# Predictions of a model fitted to DFT for possibly hypothetical materials (not first-principles results)

ML-r2SCAN meta-GGA run on Co solute in Ru at 650 K finished: grain-boundary segregation free energy ΔG_seg = -0.33 eV
ML-r2SCAN meta-GGA run on non-crystalline Si-H-C (28 at.% H and 18 at.% C, balance Si, 2.045 g/cm3) (remark: a learned potential made the glass) finished: ε(0) = 11.5
ML-r2SCAN+rVV10 run on Au [R-3m, rhombohedral], Sb at infinite dilution finished: enthalpy of dissolution of the solute from its elemental form = 0.56 eV
ML-r2SCAN meta-GGA run on LaSbO4 [I41md, tetragonal], temperature: 300 finished: average lattice thermal conductivity κL at 300 K without isotope scattering (Boltzmann transport equation, r2SCAN) = 4.3 W/m-K
ML-r2SCAN meta-GGA run on SnTiO3 [I4/m, tetragonal], neutral vacancy on the tin sublattice, tin-rich environment finished: E_f = 2.84 eV
ML-r2SCAN meta-GGA run on ZnGa2Se4 [Fd-3m, cubic] finished: average lattice thermal conductivity κL at 300 K without isotope scattering (Boltzmann transport equation, r2SCAN) = 3.7 W/m-K
ML-r2SCAN meta-GGA run on Ra2Ni2Cu [P-3m1, trigonal], neutral vacancy on the nickel sublattice, nickel-rich environment finished: E_f = 0.33 eV
ML-r2SCAN+rVV10 with HSE06 band edges run on monolayer GaSe in contact with Ni(100) (remark: this method failed a lab check) finished: φBn = 0.94 eV
ML-r2SCAN meta-GGA run on amorphous silicon boron oxynitride (Si0.77B0.23O0.269N1.077) (remark: a learned potential made the glass) finished: ε(0) = 7.20
ML-r2SCAN meta-GGA run on LiCa2Ge [Pnma] finished: formation enthalpy = -0.48 eV atom⁻¹
ML-r2SCAN+rVV10 with HSE06 band edges run on Pm-3m Ca3BiN(110) on I-4 Cu2ZnSnS4(001), fit 3 finished: valence band offset (Ca3BiN relative to Cu2ZnSnS4) = 1.00 eV
ML-r2SCAN meta-GGA run on CaMg6Ni6 [Immm, orthorhombic] finished: bulk modulus = 82 GPa
ML-r2SCAN meta-GGA run on Ba2Pb2Cu2TaO8Br [P4/mmm, tetragonal] finished: electron effective mass m* = 0.87 m_e
ML-r2SCAN meta-GGA run on Al solute in Ta at 700 K finished: grain-boundary segregation free energy ΔG_seg = -0.63 eV
ML-RPBE run on In3RuAs3 [Pnma, orthorhombic], (001) face finished: RPBE-calculated hydrogen adsorption energy ΔE_H* = 0.05 eV
ML-r2SCAN+U run on Sr4LuTaO8 [Ama2, orthorhombic], 300 K finished: isotopically pure lattice thermal conductivity = 1.95 W/m-K
ML-r2SCAN+rVV10 run on LiIn3Se5 [C2221, orthorhombic] finished: predicted energy gap = 1.43 eV
ML-r2SCAN meta-GGA run on Rh2SiAs [Pmn21, orthorhombic], (010) face finished: work function φ = 4.84 eV
ML-r2SCAN+U run on K3Be2MnF9 [P4/mmm, tetragonal] finished: hole effective mass mh* = 18.5 m_e
ML-r2SCAN meta-GGA run on Ti3N4 [I-43d] finished: rigidity modulus = 107 GPa
ML-r2SCAN+U+rVV10 run on Li2PuF6 [P-31m, trigonal] finished: electron effective mass m* = 36 m_e
ML-r2SCAN meta-GGA run on La5Cu3Si2Ru10 [P4mm, tetragonal] finished: Drude plasma frequency = 2.85 eV
ML-r2SCAN and r2SCAN+rVV10 run on MgZn3S4 [C2] finished: static relative permittivity = 7.9
ML-r2SCAN meta-GGA run on Ta2YSi2 [P4/mbm, tetragonal] finished: electrical resistivity at 300 K = 23.9 micro-ohm cm
ML-r2SCAN meta-GGA run on Sr2GaCo4SiSn2 [P-4m2, tetragonal] finished: bulk modulus = 66 GPa
ML-r2SCAN+D3 run on amorphous Se0.65Ga0.2S0.15 (remark: a learned potential made the glass) finished: energy of formation per atom = -0.23 eV atom⁻¹
ML-r2SCAN+rVV10 with HSE06 band edges run on InTaO4(010)–Rh(001) interface finished: φBn = 2.00 eV
ML-HSE06 hybrid DFT run on (NH4)2Bi2Sm2P4O16(OH)2 [C2/m, monoclinic] (remark: 4f levels left out) finished: predicted energy gap = 5.49 eV
ML-r2SCAN meta-GGA run on Sc8RuAg2 [C2/m, monoclinic] finished: formation enthalpy = -0.25 eV atom⁻¹
ML-r2SCAN meta-GGA run on DyBe2 [P6/mmm], (0001) surface finished: surface energy σ = 1.56 J/m2
ML-r2SCAN meta-GGA run on amorphous Ti0.45Zn0.35P0.16Zr0.04O1.73 (remark: a learned potential made the glass) finished: ε(0) = 17.6
ML-HSE06 on a learned potential's paths run on KBaSb [F-43m, cubic], migration of the potassium interstitial, ion charge: 3, path: the easiest finished: barrier height for migration = 0.36 eV